Estimates, from a fitted model

# ML-estimated formation energy [eV/atom]; ML-estimated room-temperature thermal conductivity [W/(m K)]
ScSbO3 = -2.67 4.1
HBrO3 = -0.25 1.5
Al23Ni50 [P-1] = -0.49 32
Co3I4Cl2 = -0.55 1.5
Zr3Tl2Te3Se6 = -1.03 0.9
CeZr = -0.08 12
CrBa5O8 = -2.81 1.2
Sb2.95As1.05 = -0.03 6.3
V0.9506Cr0.0194Sb2 = -0.16 4.3
Ir0.3Cr0.7O2 = -1.67 15
Fe0.66Ru2.64Sn = -0.06 20
Nb2S9 [P-1] = -0.66 3.1
PdCl (palladium(I) chloride) = -0.47 5.7
ZrNb2Ga4 = -0.51 17
AlAgH2PdO5 = -1.35 3.2
Ca7P2O12 [Cmme] = -3.31 2.9
CuI2 (cupric iodide) = -0.23 1.5
Hg3S2 = -0.19 0.62
PtS4Sn = -0.46 11
KNF4 = -1.45 1.2
Cu1.8S0.01Se0.99 = -0.19 2.0
ordered Mo0.5W0.5O2 = -2.08 14
CoS6O13 = -1.22 2.4
CeSi2O6 = -3.31 5.7